A fitted model's guesses for possibly hypothetical materials (not simulated directly):

- Al7SnN3O15 (P-1): ML-r²SCAN hydrostatic pressure coefficient of the energy gap 15 meV/GPa
- NaAg3Ni(CN)6 (P312): ML-r²SCAN hydrostatic pressure coefficient of the energy gap -153 meV/GPa
- CdInSbTe (Cc): ML-r2SCAN+rVV10 hydrostatic pressure coefficient of the energy gap 99 meV/GPa
- KBiP2S7 (P21/c): ML-r2SCAN+rVV10 hydrostatic pressure coefficient of the energy gap -16 meV/GPa
- TiCrMoO6 (P4_2nm): ML-r2SCAN+U hydrostatic pressure coefficient of the energy gap -4 meV/GPa
- MnSb10H25C14N11O4 (P-1): ML-r2SCAN+rVV10 hydrostatic pressure coefficient of the energy gap -190 meV/GPa
- SrCo2F6 (P-31m): ML-r2SCAN+U hydrostatic pressure coefficient of the energy gap -15 meV/GPa
- Ag8GeS6 (Pmn2_1): ML-r²SCAN hydrostatic pressure coefficient of the energy gap 12 meV/GPa
- KB4HS2O13 (P2_1/c): ML-r²SCAN hydrostatic pressure coefficient of the energy gap 132 meV/GPa
- Sr2LaSbO6 (Pc): ML-r²SCAN hydrostatic pressure coefficient of the energy gap 59 meV/GPa
- K8LiMg2Cl15 (Pna2_1): ML-r2SCAN+rVV10 hydrostatic pressure coefficient of the energy gap 37 meV/GPa
- C18H12Cl2N2O (P-1): ML-r²SCAN hydrostatic pressure coefficient of the energy gap -86 meV/GPa
- In6Ga2Cu3Au5S16 (C2/c): ML-r²SCAN hydrostatic pressure coefficient of the energy gap 46 meV/GPa
- ordered Cs0.5Na3.5CoO3 (Pnnm): ML-r2SCAN+U hydrostatic pressure coefficient of the energy gap 62 meV/GPa
- BGaP2 (I-42d): ML-r²SCAN hydrostatic pressure coefficient of the energy gap -16 meV/GPa
- FrB3S5 (P212121): ML-r²SCAN hydrostatic pressure coefficient of the energy gap -50 meV/GPa